Estimates only: a machine-learned model predicted what each named method would give, and no value below is a calculation or measurement. Some random noise has been added.

Our ML-r2SCAN estimate of the energy of segregation (dopant at the optimal interface site minus dopant in the semiconductor) for the NbNi3/SiGe(001) heterointerface hosting substitutional Ga (remark: an idealized interface) is -0.8 eV.
Next is In(101)/TiSi-ended Mn5Si3-type Ti5Si3(10-11) with Cl at 1.33 monolayer coverage between film and substrate (remark: this method has passed no lab check, and failed one on pairs that react), where ML-r2SCAN+rVV10 puts the relaxed separation work at about 0.6 J/m².
For a system consisting of one vanadium atom in an interstitial position and the Au_i defect in adjacent positions in the SiGe (F-43m) lattice, the ML-HSE06 neutral complex binding energy is about 1.29 eV.
With the ML-r2SCAN functional, the segregation energy per atom (most stable interface position minus a position inside the semiconductor) for the C_i defect at an interface site in the Pt3Pb (relaxed from COD 1523554)/Si(001) stack (remark: an idealized interface) works out to -1.9 eV.
